Estimates, from a fitted model

Columns: ML-estimated thermal conductivity [W/(cm K)]; ML-estimated polycrystalline shear modulus [GPa]; ML-estimated heat of formation [eV/atom]; ML-estimated atomic volume [Å³ per atom]; ML-estimated melting point [K]
Ca4ErN0.12B2.88O10: 0.0227 44.7 -3.27 12.43 1800
Sc0.19Yb1.81Si2O7 [C2/m]: 0.0431 67 -3.49 12.45 2200
ZnSnP0.2As1.8: 0.0272 33.5 -0.25 24.9 1000
Ba2Rh2S5: 0.0110 29.4 -1.32 22.5 1500
TlHgP2O7F: 0.0153 23.7 -1.87 13.50 970
NbTl3Se4: 0.00347 8.1 -0.58 30.1 910
KB1.4175Si4.2525: 0.208 56 -0.08 17.32 1300
Sc8Ca8O23: 0.050 70 -3.49 12.65 2100